Task: estimate the ML-r2SCAN result for Nb₄Pt₅Ge₅ in I-4, No. 82.
Answer: bulk modulus B0 167 GPa

Task: estimate the ML-r2SCAN result for a pair of Ru_Zn and Zn_Ru antisite defects in Ru₂Zn in Pnma, No. 62 (charge: 0).
Answer: close anti-site pair energy 0.17 eV

Q: What does ML-r2SCAN give for a pair of Ca_Cd and Cd_Ca antisite defects in CaCdSi₂O₆ in C2/c, No. 15 (charge: 0)?
A: The close anti-site pair energy is 0.42 eV.

Task: estimate the ML-r2SCAN result for Co3Mg2Sn in P1.
Answer: Drude plasma energy ħΩ_p 1.99 eV

Q: What does ML-r2SCAN+rVV10 give for a neutral Y vacancy in Y4As3 in I-43d (Y-rich)?
A: The energy of formation is 1.37 eV.

Q: What does ML-r2SCAN give for MnFe3N4 in P4mm?
A: The modulus of rigidity is 55 GPa.

Task: estimate the ML-r2SCAN result for a (111)-oriented surface of Cu₅MoO₄ in P4/mmm, No. 123.
Answer: work function φ 4.83 eV

Q: What does ML-r2SCAN+rVV10 give for CdMgTe₂ in P-4m2, No. 115?
A: The mean linear CTE at 300 K is 4.9 ×10⁻⁶ K⁻¹.

Q: What does ML-r2SCAN and HSE06 give for Sm₂Cu(SeO₄)₂(TeO₃)₂ in R-3m, No. 166?
A: The ε_inf is 3.32.

Task: estimate the ML-r2SCAN result for Y4Al9Ga9Fe6 in P-1.
Answer: bulk modulus B0 94 GPa

Task: estimate the ML-r2SCAN+rVV10 with HSE06 band edges result for MgF₂(101) covered by CuAu(110), coincidence cell 2 (remark: this method failed a lab check).
Answer: Schottky barrier to the conduction band 3.49 eV

Q: What does ML-r2SCAN+rVV10 give for a-GeSiAsSe (atomic ratio Ge:Si:As:Se = 33:19:4:44) (remark: a learned potential made the glass)?
A: The energy of formation is -0.13 eV/atom.

Q: What does an ML model of a dielectric-dependent hybrid + spin-orbit coupling give for the interface of β-AlGaO₃ with β-In₀.₅Ga₁.₅O₃ on a (−201) β-Al₁.₂₅In₀.₂₅Ga₀.₅O₃ substrate (remark: this method failed a lab check)?
A: The conduction-band offset (β-In₀.₅Ga₁.₅O₃ minus β-AlGaO₃) is -1.10 eV.

Task: estimate the ML-r2SCAN+rVV10 with HSE06 band edges result for 1T-TaS₂/ML MoTe₂ (remark: this method failed a lab check).
Answer: Schottky barrier to the conduction band 1.16 eV

Q: What does ML-HSE06 give for BaAl3 in P6/mmm?
A: The predicted bandgap is 0.00 eV.

Task: estimate the ML-r2SCAN with HSE06 band edges result for a Mn-for-Ca substitution in Ca₂SnO₄ in Pbam, No. 55 (remark: further charges may be stable).
Answer: (+1/0) defect level above the top of the valence band 2.30 eV